Approximate values from a learned model.

We ran an ML model of an optimally tuned hybrid with spin-orbit coupling on ScAg7Pb3Se8 (P-3m1) and found that its estimated band gap is 0.92 eV.
When AgCu2P2 (R-3m, #166) is calculated with ML-HSE06 hybrid DFT, the estimated band gap is 0.00 eV.
We ran ML-r2SCAN meta-GGA on amorphous Al52Si39B9 at 2.400 g/cm³ (remark: a learned potential made the glass) and found that its static dielectric constant is 18.3.
We ran ML-RPBE on the (211) facet of Fe4Ga2O9 (Pbam, #55) and found that its adsorption energy of N by RPBE is 1.80 eV.
We ran ML-r2SCAN meta-GGA on AmK3F8 (I4/mmm, #139) and found that its electronic permittivity by r2SCAN is 2.40.
We ran ML-r²SCAN+rVV10 on the (001) facet of Ge6H8CdI2N4 (C2/c, #15) (from the bulk band edges) and found that its ionization potential is 5.24 eV.
We ran ML-r2SCAN meta-GGA on a-HfSiO4 with a crystalline Mo3Ni overlayer (remark: a learned potential made the glass; this method failed a lab check) and found that its effective work function is 4.33 eV.
We ran ML-r2SCAN meta-GGA on Y4Ca3Cu2 (C2/m) and found that its bulk modulus is 32.2 GPa.
We ran ML-r2SCAN meta-GGA on amorphous SiO2/HfO2 with an oxide layer of 50% La and 50% Li (remark: a learned potential made the glass; this method failed a lab check; the HfO2 is largely crystalline) and found that its threshold shift is -0.793 V.
We ran ML-r²SCAN+rVV10 with HSE06 band edges on SiO2(10-11) [P3221]/LaSb5O12(10-14) [R-3m] and found that its valence offset (film less substrate) is -0.94 eV.
When RuNiBiO6 (P42nm, #102) is calculated with ML-HSE06 hybrid DFT, the electronic permittivity is 8.6.
We ran ML-r2SCAN meta-GGA on the ErSi/AlGaN2(000-1) interface and found that its interface energy is 0.48 J/m².